Rough figures, taken from calculations and perturbed at random

Formula	Symmetry	Case	Theory	Remark	Result
4H-SiC	-	single Sc atom replacing Si next to a single C interstitial	approximate HSE06	-	ε(-1/-2) − E_V 2.25 eV
α-Al2O3	-	substitutional Hf on the Al sublattice beside Ga in place of one Al atom	approximate HSE06	-	(+1/-1) level measured from the valence band maximum 5.97 eV
HfO2	Pca21	Al replacing a Hf atom	approximate HSE06	-	0/-1 thermodynamic level (from VBM) 1.18 eV
wurtzite GaN	-	V_Ga defect with B occupying one Ga site as its nearest neighbour	approximate HSE06	B_Ga–v_Ga can rearrange into a lower defect	E(+1/0) − E_VBM 0.73 eV
α-quartz SiO2	P3221	complex of the F_i defect and C substituting for O at nearest-neighbour separation	approximate HSE06	C_O–F_i can rearrange into a lower defect	position of the +1/0 level above the VBM 2.33 eV